Machine-learning estimates, not calculations

1. Cu(001) on top of YPO4(100): surrogate r2SCAN+rVV10 (remark: this method failed a lab check: a work of adhesion's change between two substrates) work of separation 0.83 J/m²
2. orthorhombic Cu3Sn(100)/tetragonal Ir3Si(101): surrogate r2SCAN+rVV10 work of separation 3.55 J/m²
3. cubic RuAl(110)/layered LiNbO2(0001): surrogate r2SCAN+rVV10 (remark: this method failed a lab check: work of separation) work of separation 1.04 J/m²
4. Ga(010) on top of MgO(001): surrogate r2SCAN+rVV10 (remark: this method failed a lab check: a work of adhesion's change between two substrates) work of separation 0.42 J/m²
5. tetragonal MgF2(100)/tetragonal BiOF(001): surrogate r2SCAN+rVV10 work of separation 0.62 J/m²
6. δ-TaNi3(100)/cubic LaNi2(111): surrogate r2SCAN+rVV10 work of separation 3.39 J/m²
7. 3C-Ag(110)/CaCu5-type ThIr5(10-10): surrogate r2SCAN+rVV10 work of separation 2.57 J/m²
8. orthorhombic SrSn(111)/C11b TaNi2(112): surrogate r2SCAN+rVV10 work of separation 2.31 J/m²
9. hexagonal close-packed Os(0001)/cubic Mg2Sn(110): surrogate r2SCAN+rVV10 (remark: this method failed a lab check: work of separation) work of separation 2.78 J/m²
10. trigonal SiTe2(0001)/cubic SrCl2(111): surrogate r2SCAN+rVV10 (remark: this method failed a lab check: work of separation) work of separation 0.16 J/m²
11. trigonal Ho2O2Se(01-11)/rhombohedral InF3(01-12): surrogate r2SCAN+rVV10 work of separation 1.31 J/m²
12. Pm-3n W(110) on Pnma ScAlO3(100): surrogate r2SCAN+rVV10 (remark: this method failed a lab check: work of separation) work of separation 2.63 J/m²
13. cubic HfO2(110)/trigonal Tm2O2S(0001): surrogate r2SCAN+rVV10 work of separation 1.89 J/m²
14. TaN(11-20) (P-6m2)/rhombohedral ZnGeO3(0001): surrogate r2SCAN+rVV10 (remark: this method failed a lab check: work of separation) work of separation 2.08 J/m²
15. α-BaCu2Se2(101)/hexagonal CdS(0001)A: surrogate r2SCAN+rVV10 work of separation 1.3 J/m²
16. tetragonal ZrH2(101)/rhombohedral Sb(0001): surrogate r2SCAN+rVV10 work of separation 0.86 J/m²
17. Pm-3m Cu3Au(100) on P-3m1 PtSe2(0001): surrogate r2SCAN+rVV10 work of separation 1.47 J/m²
18. cubic KCl(110)/scheelite ZrGeO4(112): surrogate r2SCAN+rVV10 work of separation 0.59 J/m²
19. Cmcm ZrSi2(010) on P4/nmm AgLaOS(001): surrogate r2SCAN+rVV10 (remark: this method failed a lab check: work of separation) work of separation 2.41 J/m²
20. orthorhombic Ni3B(011)/A15 W(100): surrogate r2SCAN+rVV10 work of separation 5.37 J/m²
21. orthorhombic AlInN2(100) [wurtzite (11-20)]/cuprite Cu2O(111): surrogate r2SCAN+rVV10 work of separation 1.85 J/m²
22. B1 HoS(100)/cubic Fe(110): surrogate r2SCAN+rVV10 work of separation 2 J/m²
23. I41/amd WB(112) on Fm-3m BaO(100): surrogate r2SCAN+rVV10 (remark: this method failed a lab check: work of separation) work of separation 1.35 J/m²
24. cubic Ca(111)/orthorhombic SrGd2O4(100): surrogate r2SCAN+rVV10 (remark: this method failed a lab check: work of separation) work of separation 1.34 J/m²